# Output of a DFT surrogate for materials that may not exist (not first-principles results)

* Pm-3m NbRh3(100) on C2/m SrBi2O4(100): ML-r²SCAN+rVV10 with HSE06 band edges (remark: this method failed a lab check) n-type barrier height 0.52 eV
* film of YSb(100) on Ba₂PCl(101̄4): ML-r²SCAN+rVV10 with HSE06 band edges (remark: this method failed a lab check) n-type barrier height 0.70 eV
* film of TiAl₃(001) on Cu₂CdSiS₄(010): ML-r²SCAN+rVV10 with HSE06 band edges (remark: this method failed a lab check) n-type barrier height 0.98 eV
* film of TbTe(100) on rhombohedral MoS₂(0001), fit 2: ML-r²SCAN+rVV10 with HSE06 band edges (remark: this method failed a lab check; 4f levels left out) n-type barrier height 0.40 eV
* film of TiAlN₂(110) [rock salt (100)] on TlSbTe₂(0001): ML-r²SCAN+rVV10 with HSE06 band edges (remark: this method failed a lab check) n-type barrier height -0.44 eV
* film of Zr₃Te(110) on CdTe(110): ML-r²SCAN+rVV10 with HSE06 band edges (remark: this method failed a lab check) n-type barrier height 0.06 eV
* film of LaTe(100) on GeAsSe(001): ML-r²SCAN+rVV10 with HSE06 band edges (remark: this method failed a lab check) n-type barrier height 0.79 eV
* film of Ir(111) on SrCu₂O₂(100): ML-r²SCAN+rVV10 with HSE06 band edges (remark: this method failed a lab check) n-type barrier height 2.01 eV
* film of In(110) on HfSe₂(0001): ML-r²SCAN+rVV10 with HSE06 band edges (remark: this method failed a lab check) n-type barrier height 0.20 eV
* film of Mo₂N(001) on Ge₂ON₂(110): ML-r²SCAN+rVV10 with HSE06 band edges (remark: this method failed a lab check) n-type barrier height 1.39 eV
* P-6m2 NbN(10-10) on P63/mmc WS2(0001): ML-r²SCAN+rVV10 with HSE06 band edges (remark: this method failed a lab check) n-type barrier height 1.44 eV
* film of YSe(100) on GdVO₄(110): ML-r²SCAN+rVV10 with HSE06 band edges (remark: this method failed a lab check; 4f levels left out) n-type barrier height 0.42 eV
* film of Nb(100) on CoAsS(010), fit 3: ML-r²SCAN+rVV10 with HSE06 band edges (remark: this method failed a lab check) n-type barrier height 0.76 eV
* film of NbGe₂(101̄0) on LaBO₃(011): ML-r²SCAN+rVV10 with HSE06 band edges (remark: this method failed a lab check) n-type barrier height 2.44 eV
* Fm-3m TiC(100) on Pmc21 AlGaN2(100) [wurtzite (11-20)], fit 3: ML-r²SCAN+rVV10 with HSE06 band edges (remark: this method failed a lab check) n-type barrier height 2.05 eV
* film of Ir(111) on K₂Te(111), fit 2: ML-r²SCAN+rVV10 with HSE06 band edges (remark: this method failed a lab check) n-type barrier height 0.61 eV